Estimates for ideal, clean interfaces

* NaCl-type NdTe(100)/tetragonal MgF$_{2}$(110) interface: surrogate r²SCAN+rVV10 (remark: this method failed a lab check: work of separation) work of separation 0.69 J/m²
* WC-type ZrTe(10$\bar{1}$0)/face-centered cubic Pt(111) interface: surrogate r²SCAN+rVV10 work of separation 1.76 J/m²
* orthorhombic PtSi(101)/hexagonal LaGa$_{2}$(0001) interface: surrogate r²SCAN+rVV10 work of separation 2.9 J/m²
* full-Heusler Co$_{2}$FeAl(111)/trigonal SrMg$_{2}$As$_{2}$(0001) interface: surrogate r²SCAN+rVV10 (remark: this method failed a lab check: work of separation) work of separation 1.53 J/m²
* face-centered cubic Ag(110)/monoclinic CoGe(100) interface: surrogate r²SCAN+rVV10 work of separation 2.02 J/m²
* rutile-type IrO$_{2}$(110)/yellow TlI(010) interface: surrogate r²SCAN+rVV10 (remark: this method failed a lab check: work of separation) work of separation 1.01 J/m²
* P63mc CuI(11-20) on P42/nmc HfO2(001): surrogate r²SCAN+rVV10 work of separation 0.26 J/m²
* P-3m1 CaO2H2(0001) on Fm-3m ZrO2(111): surrogate r²SCAN+rVV10 work of separation 0.54 J/m²
* R-3m CuGaO2(11-20) on P-6c2 BaTiSi3O9(0001): surrogate r²SCAN+rVV10 work of separation 1.3 J/m²
* rhombohedral Y$_{2}$C(0001)/trigonal CaMg$_{2}$Bi$_{2}$(0001) interface: surrogate r²SCAN+rVV10 (remark: this method failed a lab check: work of separation) work of separation 1.35 J/m²
* cubic BaNbO$_{3}$(100)/hexagonal Ta$_{4}$AlC$_{3}$(0001) interface: surrogate r²SCAN+rVV10 work of separation 2.61 J/m²
* Im-3m Ta(100) on Fm-3m NaBr(110): surrogate r²SCAN+rVV10 (remark: this method failed a lab check: work of separation) work of separation 0.62 J/m²